{"compound": "Sr2YBiSe5", "space_group": "Pnma", "method": "ML-HSE06", "estimated Eg [eV]": 2.2}
{"compound": "amorphous (Al0.73Sc0.22B0.05)2O3", "method": "ML-r²SCAN", "remark": "a learned potential made the glass", "ε(0)": 10}
{"compound": "Cmcm La3TaO7(001) on F-43m GaAs(100)", "method": "ML-r2SCAN+rVV10 with HSE06 band edges", "valence band offset Ev(La3TaO7) − Ev(GaAs) [eV]": -3.1}
{"compound": "SrMgBeIn2N4", "space_group": "P2/m, no. 10", "method": "ML-HSE06", "high-frequency dielectric constant": 5.8}
{"compound": "CsVWO6", "space_group": "Cc, no. 9", "system": "neutral cesium-site vacancy (v(Cs)), Cs-rich", "method": "ML-r²SCAN", "E_f [eV]": 5.6}
{"compound": "BaSrAl2O5", "space_group": "C2/c, no. 15", "method": "ML-r²SCAN", "E_form [eV per atom]": -3.3}
{"compound": "Li2Cr2TiS6", "space_group": "C2/m", "method": "ML-HSE06", "estimated Eg [eV]": 1.7}
{"compound": "HfTi2Pt15O18", "space_group": "P-62m, no. 189", "method": "ML-r²SCAN", "bulk modulus K [GPa]": 218}
{"compound": "Co7SnBr14", "space_group": "I-4m2, no. 119", "method": "ML-r2SCAN+rVV10", "electron effective mass m* [m₀]": 12}
{"compound": "fcc Co (111)/trigonal SiO2 (01-11), lattice match 2", "method": "ML-r2SCAN+rVV10 with HSE06 band edges", "remark": "this method failed a lab check", "electron Schottky barrier [eV]": 3.6}
{"compound": "RbOH", "space_group": "P21/c", "system": "(10-2) surface, from the bulk band edges", "method": "ML-HSE06", "ionisation energy [eV]": 4.7}
{"compound": "SnV2O5", "space_group": "C2/c, no. 15", "method": "ML-r2SCAN+U", "remark": "without LO-TO splitting", "top zone-centre optical mode [1/cm]": 730}